Learned estimates of DFT results for known or invented materials

With ML-r2SCAN+rVV10, we obtain for Rb2AgPbBr5 (Cmc21, orthorhombic) a hole mass of 1.68 m_e.

With ML-DFT-r2SCAN, we obtain for Ca12SnPb3S17 (I4/mmm, tetragonal) a hole mass of 0.302 m_e.

With ML-r2SCAN+rVV10, we obtain for Sr4SiGe6Au2Se13 (P-1) a hole mass of 1.23 m_e.

With ML-DFT-r2SCAN, we obtain for CaPtTeO6 (P-31c, trigonal) a hole mass of 4.6 m_e.

With ML-DFT-r2SCAN, we obtain for SrLaON (Pmma, orthorhombic) a hole mass of 1.01 m_e.

Calculations on Sr4PI5 (C2/m) with ML-r2SCAN+rVV10 yield a hole mass of 1.55 m_e.

With ML-r2SCAN+U, we obtain for TlCrMo2O8 (Pnma, orthorhombic) a hole mass of 14.1 m_e.

With ML-r2SCAN+rVV10, we obtain for Si2H6N6 (P21/c, monoclinic) a hole mass of 4.6 m_e.

Calculations on BaSrLu3Ta2ReO14 (P-1, triclinic) with ML-r2SCAN+U yield a hole mass of 7.7 m_e.

With ML-r2SCAN+U+rVV10, we obtain for AgTi3Cl8 (Cm, monoclinic) a hole mass of 4.9 m_e.

Calculations on C8H18ClLiN2O4 (Fdd2, orthorhombic) with ML-r2SCAN+rVV10 yield a hole mass of 14.2 m_e.

With ML-r2SCAN+rVV10, we obtain for NaPrGeTeS2 (P3m1) a hole mass of 0.86 m_e.

Calculations on Bi2HgF12 (P-1, triclinic) with ML-r2SCAN+rVV10 yield a hole mass of 13.3 m_e.

Calculations on Zn2TiSiO6 (P21/c, monoclinic) with ML-r2SCAN+U yield a hole mass of 2.56 m_e.

Calculations on GdCoTi2O7 (P21, monoclinic) with ML-r2SCAN+U yield a hole mass of 7.0 m_e.

Calculations on NiInPaS3 (Cmcm) with ML-DFT-r2SCAN yield a hole mass of 2.21 m_e.

Calculations on CdZnSe2 (P3m1, trigonal) with ML-DFT-r2SCAN yield a hole mass of 0.86 m_e.

With ML-r2SCAN+rVV10, we obtain for Pb3O2F2 (Pnma, orthorhombic) a hole mass of 3.22 m_e.

With ML-r2SCAN+U, we obtain for Na2MoF6 (P42/mnm) a hole mass of 19.1 m_e.

Calculations on Li42Ga2Te7S17 (P63/mcm, hexagonal) with ML-DFT-r2SCAN yield a hole mass of 1.24 m_e.

Calculations on Ta2RuPtSb2 (I-42d, tetragonal) with ML-DFT-r2SCAN yield a hole mass of 0.92 m_e.

Calculations on PbBi6S10 (R-3m) with ML-r2SCAN+rVV10 yield a hole mass of 0.78 m_e.

Calculations on Ba2CdSrO2Te2 (P3m1, trigonal) with ML-r2SCAN+rVV10 yield a hole mass of 0.91 m_e.

Calculations on LiYFeAgS4 (I-42m, tetragonal) with ML-DFT-r2SCAN yield a hole mass of 1.32 m_e.

With ML-r2SCAN+rVV10, we obtain for C19H13N5O2 (Cc, monoclinic) a hole mass of 9.3 m_e.

Calculations on C12H12I4W2O4 (C2/c, monoclinic) with ML-r2SCAN+rVV10 yield a hole mass of 4.1 m_e.

With ML-r2SCAN+rVV10, we obtain for Mg2Ca2O3(OH)2 (P-3m1) a hole mass of 2.90 m_e.

With ML-DFT-r2SCAN, we obtain for CeTaGaSi3N8 (P2/c, monoclinic) a hole mass of 2.12 m_e.

With ML-r2SCAN+rVV10, we obtain for Mo(AsO4)2 (I41md, tetragonal) a hole mass of 3.4 m_e.

Calculations on Cu3Al2W2O12 (Cm, monoclinic) with ML-r2SCAN+U yield a hole mass of 6.0 m_e.

Calculations on Zn4HfN4 (P1) with ML-DFT-r2SCAN yield a hole mass of 1.46 m_e.

Calculations on C16H21AlClN (P-1, triclinic) with ML-r2SCAN+rVV10 yield a hole mass of 9.5 m_e.